Estimates for ideal, clean interfaces

| Crystal | Theory | Remark | Result |
|---|---|---|---|
| I4/mmm MoSi₂(101) covered by Cmcm Fe₃Al₂Si₄(001) | surrogate r2SCAN+rVV10 | - | interface separation energy 3.67 J m-2 |
| Ce(111) in contact with molybdite-structured MoO₃(100) | surrogate r2SCAN+rVV10 | this method failed a lab check: a work of adhesion's change between two substrates | work of interfacial separation per unit area 4.77 J m-2 |
| Fm-3m LiI(100) covered by Pm-3m TiRe(100) | surrogate r2SCAN+rVV10 | this method failed a lab check: work of separation | interface separation energy 0.82 J m-2 |
| Fm-3m ZrB12(110) on R-3 ZnTiO3(10-14) | surrogate r2SCAN+rVV10 | this method failed a lab check: work of separation | interface separation energy 2.28 J m-2 |